# Approximate values from a learned model (not first-principles results)

With ML-r2SCAN+rVV10 with HSE06 band edges, we obtain for cubic PbS (111) on cubic CaS (100) a valence band lineup (PbS measured from CaS) of 1.64 eV.

With ML-r2SCAN+rVV10 with HSE06 band edges, we obtain for Fm-3m AgCl(110) on P42/mnm Bi2MgO6(110) a valence band lineup (AgCl measured from Bi2MgO6) of 0.99 eV.

Calculations on orthorhombic AlInN2 (100) [wurtzite (11-20)] on cubic GaAs (111)B with ML-r2SCAN+rVV10 with HSE06 band edges yield a valence band lineup (AlInN2 measured from GaAs) of -0.95 eV.

Calculations on hexagonal CdS (11-20) on rhombohedral YI3 (0001) with ML-r2SCAN+rVV10 with HSE06 band edges yield a valence band lineup (CdS measured from YI3) of 0.32 eV.

With ML-r2SCAN+rVV10 with HSE06 band edges, we obtain for orthorhombic SrCO3 (101) on cubic LaAlO3 (110) a valence band lineup (SrCO3 measured from LaAlO3) of -0.83 eV.

Calculations on hexagonal Mg3BN3 (10-12) on cubic Si (100) with ML-r2SCAN+rVV10 with HSE06 band edges yield a valence band lineup (Mg3BN3 measured from Si) of -1.45 eV.

With ML-r2SCAN+rVV10 with HSE06 band edges, we obtain for hexagonal In2Se3 (10-10) on SiO2 (001) (I-42d) a valence band lineup (In2Se3 measured from SiO2) of 3.23 eV.

With ML-r2SCAN+rVV10 with HSE06 band edges, we obtain for cubic KZnF3 (110) on cubic PtP2 (100) a valence band lineup (KZnF3 measured from PtP2) of -3.35 eV.

With ML-r2SCAN+rVV10 with HSE06 band edges, we obtain for cubic BaO (100) on tetragonal InGaAs2 (112) [zincblende (110)] a valence band lineup (BaO measured from InGaAs2) of -1.36 eV.

With ML-r2SCAN+rVV10 with HSE06 band edges, we obtain for Pnna BiTaO4(110) on R-3c RhF3(01-12) a valence band lineup (BiTaO4 measured from RhF3) of -0.06 eV.

Calculations on monoclinic Bi2Se3O10 (100) on rhombohedral AgInO2 (01-12) with ML-r2SCAN+rVV10 with HSE06 band edges yield a valence band lineup (Bi2Se3O10 measured from AgInO2) of -1.83 eV.

With ML-r2SCAN+rVV10 with HSE06 band edges, we obtain for orthorhombic Sn2S3 (001) on rhombohedral CaSnF6 (01-12) a valence band lineup (Sn2S3 measured from CaSnF6) of 5.90 eV.

With ML-r2SCAN+rVV10 with HSE06 band edges, we obtain for orthorhombic LaFeO3 (100) on hexagonal BeO (11-20) a valence band lineup (LaFeO3 measured from BeO) of 0.73 eV.

Calculations on cubic CaF2 (110) on cubic Mg2Ge (110) with ML-r2SCAN+rVV10 with HSE06 band edges yield a valence band lineup (CaF2 measured from Mg2Ge) of -7.10 eV.

With ML-r2SCAN+rVV10 with HSE06 band edges, we obtain for orthorhombic CsS (010) on orthorhombic Sr3GeO (100) a valence band lineup (CsS measured from Sr3GeO) of -2.20 eV.

Calculations on orthorhombic LaOS (201) on tetragonal ZnGeAs2 (101) with ML-r2SCAN+rVV10 with HSE06 band edges yield a valence band lineup (LaOS measured from ZnGeAs2) of -0.57 eV.